Estimates, from a fitted model

For each compound: ML-estimated energy gap [eV]; ML-estimated enthalpy of formation ΔH_f [eV/atom]
TeS3 2.0 0.00
RbSn0.59Ge0.41Br3 2.1 -1.3
ZnHg0.9Cu2.1Se2Cl4 2.0 -0.73
ZnGaInS4 3.2 -0.9
TlCd3Sb2Br3 1.8 -0.57
MnCu2Se2 [Pnma] 1.5 -0.44
HoBiAsClO4 2.6 -2.2
SnAlNO4 [Pnma] 3.4 -1.9
Ca2InPN4 3.1 -1.0
KFe(WO4)2 2.5 -2.1
K6.34Tl0.66AgTe4O16 3.1 -1.5
Na2Ga2SiSe6 2.9 -0.9
Ga5P2.91As0.09Se3 2.0 -0.68
GaCsO2 4.9 -2.1
SiSSe 2.6 -0.72
Na2Yb5Ga2Sb7 0.35 -0.8